# Values estimated by a neural network for materials that may not exist (not first-principles results)

crystal & space group & theory & remark & result \\
\hline
TiPt8–AlGaN2(10-10) interface & - & ML-r²SCAN & - & interfacial energy 1.32 J/m² \\
PbGe2S3 & Pnma & ML-r²SCAN+rVV10 & - & estimated electronic band gap 1.26 eV \\
Mn2PtS6 & C2/m & ML-HSE & - & estimated electronic band gap 1.14 eV \\
crystalline Ag3Ta/amorphous ZrO2, with 7 O/nm² at the interface & - & ML-r²SCAN & a learned potential made the glass; this method failed a lab check & effective work function (EWF) 4.58 eV \\